Machine-learning estimates, not calculations

1. film of WC-type MoP(10-11) on tetragonal NbAs(001): estimated r2SCAN+rVV10 work of separation 4.25 J/m²
2. Pbcn W2C(010) on Pmc21 ScAlN2(010) [wurtzite (10-10)]: estimated r2SCAN+rVV10 (remark: this method failed a lab check: work of separation) work of separation 3 J/m²
3. Fm-3m CoSi2(111) on P21/c Co2Al9(101): estimated r2SCAN+rVV10 work of separation 3.3 J/m²
4. Li(110)/K-terminated cubic perovskite-structured KMgF3(001) interface: estimated r2SCAN+rVV10 (remark: this method failed a lab check: a work of adhesion's change between two substrates) work of separation 0.48 J/m²
5. film of cubic TaN(100) on MoSi2-type TaNi2(110): estimated r2SCAN+rVV10 work of separation 3.17 J/m²
6. film of cubic Si(110) on cubic PbTe(110): estimated r2SCAN+rVV10 work of separation 1.1 J/m²
7. P4/mmm MnPd(001) on P6/mmm TaB2(10-12): estimated r2SCAN+rVV10 work of separation 4.37 J/m²
8. film of hexagonal CuS(0001) on tetragonal CaMoO4(112): estimated r2SCAN+rVV10 (remark: this method failed a lab check: work of separation) work of separation 0.59 J/m²
9. film of Heusler Co2MnGe(100) on SnSe(010) (Cmcm): estimated r2SCAN+rVV10 (remark: this method failed a lab check: work of separation) work of separation 1.92 J/m²
10. Ce(111)/Hf-terminated orthorhombic perovskite-structured SrHfO3(101) interface: estimated r2SCAN+rVV10 (remark: this method failed a lab check: a work of adhesion's change between two substrates) work of separation 1.84 J/m²
11. P4/mmm MnIr(112) on Pm-3m VRh3(110): estimated r2SCAN+rVV10 work of separation 5.74 J/m²
12. film of orthorhombic CoB(110) on rhombohedral AlF3(11-20): estimated r2SCAN+rVV10 (remark: this method failed a lab check: work of separation) work of separation 0.65 J/m²